Predictions of a model fitted to DFT for possibly hypothetical materials (not simulated directly)

[ML-r²SCAN shifted to the HSE06 gap] K2Zn2O3 [I4/mmm]: theoretical maximum power conversion efficiency of a 0.5 μm thick solar cell from direct absorption = 3 %
[ML-r2SCAN] AuVCl₆ [P312]: universal anisotropy index (5G_V/G_R + K_V/K_R − 6) = 1.7
[ML-r2SCAN] PdAg2Au9 [P4/mmm]: ρ = 17 g/cm³
[ML-r²SCAN+U] Mg3CuTa2O9 [C2/m]: largest sphere-integrated spin magnetic moment = 0.7 Bohr magnetons
[ML-r2SCAN] ZrRu4Sn3 [I4/mmm]: speed of sound (transverse waves) = 2.9 km s⁻¹
[ML-r2SCAN] ScRh4B3 [P4/mmm]: imaginary part of the dielectric constant due to interband transitions at 1.25 eV = 23
[ML-r2SCAN] SnYHf [P-62m]: negative ratio of transverse to axial strain = 0.27
[ML-r2SCAN] PtSrGe [Pnma], neutral strontium-site vacancy, Sr-rich chemical potentials: unrelaxed E_form = 3.2 eV